Ti in Ru at 750 K was studied in ML-r2SCAN meta-GGA, where its free energy of solute segregation to grain boundaries equals -0.28 eV. Within ML-r2SCAN meta-GGA, rhenium in copper at 450 K is found to have a free energy of solute segregation to grain boundaries of -0.27 eV.